Machine-learning estimates, not calculations

formula	symmetry	system	functional	remark	result
Ge	-	Al_Ge–Te_Ge pair	ML-estimated HSE06	-	pairing energy for Fermi energy at mid-gap (> 0 is attractive) 0.84 eV
Si	-	Liᵢ–Siᵢ pair	estimated HSE06	shallow levels aren't counted	donor level (+/0) above Ev 0.6 eV
monoclinic HfO₂	P2₁/c	As_Hf–Hfᵢ pair	ML-estimated HSE06	shallow levels aren't counted	double acceptor level (−/2−) above Ev 4.89 eV
GaN	P63mc	Re migration by the interstitial mechanism, wurtzite, charge +3	ML-predicted HSE06	-	migration barrier 1.6 eV
cubic BAs	-	S_As–Clᵢ pair	ML-estimated HSE06	-	pairing energy for neutral defects (> 0 is attractive) 1.96 eV
WC-type TaN	-	vacancy-mediated Be diffusion on the Ta sublattice	estimated r²SCAN	-	migration barrier 2.88 eV
AlN	-	O_N–Zr_Al pair	ML-estimated HSE06	-	pairing energy for O_N• + Zr_Al× ⇌ (O_N-Zr_Al)• (> 0 is attractive) 0.37 eV
ordered Hf₀.₅Zr₀.₅O₂	Pc	Al_Zr–V_Hf pair, alloy in an ordered configuration	ML-HSE06	shallow levels aren't counted	transition level (−/3−) below Ec 3.69 eV
3C-SiC	F4̄3m	F_C–Li_Si pair	ML-HSE06	shallow levels aren't counted	donor level (+/0) above Ev 1.31 eV
zinc-blende GaSb	F-43m	O on Sb's site next to interstitial H	ML-predicted HSE06	-	pairing energy for O_Sb′ + Hᵢ• ⇌ (O_Sb-Hᵢ)× (> 0 is attractive) 1.67 eV
alpha-Al2O3	R-3c	Si on Al's site next to Si on Al's site	ML-estimated HSE06	-	pairing energy for Si_Al• + Si_Al• ⇌ (Si_Al-Si_Al)•• (> 0 is attractive) -0.4 eV
diamond-cubic C	-	vacancy-mediated Bi diffusion on the C sublattice, q=0	ML-estimated HSE06	-	migration barrier 10.47 eV